Output of a DFT surrogate.

ML-r²SCAN+rVV10 run on Cs3K8LiPbCl16 (space group Cc) finished: electron band mass = 2.68 mₑ
ML-r²SCAN+rVV10 run on Te14H8CuF6O2 (space group P-1) finished: electron band mass = 2.67 mₑ
ML-r²SCAN+rVV10 run on Rb2TlYCl6 (space group P21/c) finished: electron band mass = 1.38 mₑ
ML-r²SCAN+rVV10 run on C8H24N6NiO4 (space group P-1) finished: electron band mass = 13.0 mₑ
ML-r2SCAN run on Sr3Zr3CoN4O4 (space group P-1) finished: electron band mass = 1.02 mₑ
ML-r2SCAN run on BaAgPO4 (space group P1) finished: electron band mass = 0.59 mₑ
ML-r²SCAN+rVV10 run on Ge20H14N6PdBi4 (space group P-1) finished: electron band mass = 0.50 mₑ
ML-r²SCAN+U+rVV10 run on Cs2PoCl4 (space group I4/mmm) finished: electron band mass = 0.68 mₑ
ML-r2SCAN run on In4Ga3P3Se6 (space group F222) finished: electron band mass = 0.135 mₑ
ML-r²SCAN+rVV10 run on K2Mg2OS2 (space group C2/m) finished: electron band mass = 0.36 mₑ
ML-r2SCAN run on NaLiZrSe3 (space group P21/m) finished: electron band mass = 0.85 mₑ
ML-r2SCAN run on K3Cd2Br2F5 (space group I4/mmm) finished: electron band mass = 0.47 mₑ
ML-r2SCAN run on Cr4O2SeS (space group Pm) finished: electron band mass = 1.74 mₑ
ML-r2SCAN run on HgZnSiSe4 (space group I-4) finished: electron band mass = 0.183 mₑ
ML-r²SCAN+rVV10 run on Zn6P2Se3 (space group R-3c) finished: electron band mass = 0.179 mₑ
ML-r²SCAN+rVV10 run on MgInSbTe (space group R3m) finished: electron band mass = 0.096 mₑ